Surrogate-model predictions

Within surrogate HSE06, In substituting for C next to Sc in place of one Si atom in 3C-SiC (space group F-43m) is found to have a stabilization energy of the pair in In_C(+2) + Sc_Si(0) → In_C–Sc_Si(+2) of 1.81 eV. Ca on Hf's site next to P on O's site in monoclinic HfO2 was studied in ML-estimated HSE06, where its binding energy of the complex formed via Ca_Hf(-2) + P_O(+5) → Ca_Hf–P_O(+3) equals 3.15 eV. Within ML-r2SCAN, F migration by the interstitial mechanism in TiO2 (space group P42/mnm) (rutile, charge +1) is found to have a migration barrier of 1.55 eV. Substitutional Y on the Si site paired with a single N atom replacing O at nearest-neighbour distance in α-quartz SiO2 was studied in estimated HSE06, where its neutral complex dissociation energy equals 1.69 eV. Fe at an interstitial site adjacent to a single Be interstitial in β-Si3N4 was studied in ML-predicted HSE06 (remark: shallow levels aren't counted), where its energy of the +2/+1 transition above the valence band top equals 3.16 eV. Interstitially diffusing Ni in the +2 charge state in ZrO2 (space group P42/nmc) (tetragonal) was studied in estimated HSE06, where its activation energy for migration equals 2.14 eV. A nearest-neighbor pair of a vacant La site and Ca at a La site in hexagonal La2O3 was studied in ML-predicted HSE06, where its pair binding energy at total charge -4 equals -0.31 eV. Within estimated r2SCAN, B migration by the interstitial mechanism in Cu2O (space group Pn-3m) (cuprite, charge +3) is found to have a migration barrier of 0.98 eV. A Si atom occupying a Zn site next to Ti on the Zn site in InGaZnO4 (space group P2/m) (an ordered alloy) was studied in ML-HSE06 (remark: shallow levels aren't counted), where its position of the +4/+2 level above the VBM equals 2.89 eV. Br substituting F and migrating via a F vacancy, q = -1 in YF3 (orthorhombic) was studied in ML-predicted HSE06, where its activation energy for migration equals 2.06 eV. Hf_Rh bound to a nearest-neighbour Rh vacancy in Rh (space group Fm-3m) (fcc) was studied in surrogate r2SCAN, where its migration energy equals 1.99 eV. Within ML-estimated r2SCAN, N_Nb–V_Nb pair in Nb (space group Im-3m) (bcc) is found to have a migration barrier of 1.25 eV. Ta occupying one In site as a nearest neighbour of substitutional Al on the In site in ZB InP was studied in ML-HSE06, where its fixed-charge binding energy (q = +1) equals -0.02 eV. Within surrogate HSE06, one C atom in place of a host Ge atom in the first coordination shell of one N atom in place of a host O atom in alpha-quartz GeO2 (space group P3121) (remark: shallow levels aren't counted) is found to have a thermodynamic +3/+2 level above the valence band of 0.52 eV. Cu substituting for Ga with one Ca atom in place of a host Ga atom as its nearest neighbour in β-Ga2O3 (space group C2/m) was studied in ML-HSE06, where its fixed-charge binding energy (q = +1) equals 0.66 eV. Within ML-HSE06, the Nb_Zn-V_Zn pair with charge -2 in ZnO (wurtzite) is found to have a migration energy of 1.41 eV.